These calculated values have been blurred a little, so none is exact.

The binding energy of the complex (neutral defects, positive means attraction) obtained with approximate HSE06 hybrid DFT for the Sn–Al complex (Sn$_{Ga}$–Al$_{Ga}$) in wurtzite GaN is 0.02 eV.
According to approximate HSE06 hybrid DFT, the binding energy of the complex (neutral defects, positive means attraction) for the H–In complex (H$_{i}$–In$_{Si}$) in Si-I equals 1.76 eV.
Evaluating the binding energy of the complex (neutral defects, positive means attraction) for the vacancy–Nb complex (V$_{O}$–Nb$_{Ti}$) in rutile (TiO$_2$) (remark: sensitive to the host's soft mode) with approximate HSE06 hybrid DFT gives about -0.08 eV.
Method: approximate HSE06 hybrid DFT; property: binding energy of the complex (neutral defects, positive means attraction); structure: the vacancy–Ga complex (V$_{Sb}$–Ga$_{Sb}$) in cubic GaSb (remark: Ga_Sb–v_Sb(0) may not be converged; Ga_Sb–v_Sb can rearrange into a lower defect; Ga_Sb(0) may not be converged; v_Sb can rearrange into a lower defect); value: about 1.27 eV.
